film of Fm-3m Ir<sub>2</sub>P(100) on Pm-3m KZnF<sub>3</sub>(100) by ML-r2SCAN+rVV10 (remark: this method failed a lab check) => ideal work of separation 1.4 J/m²
film of P-6m2 TaN(11-20) on P-6m2 MoP(0001) by ML-r2SCAN+rVV10 (remark: this method failed a lab check) => ideal work of separation 4.9 J/m²
film of R32 Ni<sub>3</sub>S<sub>2</sub>(01-12) on R-3m CuCrO<sub>2</sub>(1-102) by ML-r2SCAN+rVV10 (remark: this method failed a lab check) => ideal work of separation 1.3 J/m²
film of R-3m PtCoO<sub>2</sub>(01-12) on R-3m CdCl<sub>2</sub>(0001) by ML-r2SCAN+rVV10 (remark: this method failed a lab check) => ideal work of separation 0.4 J/m²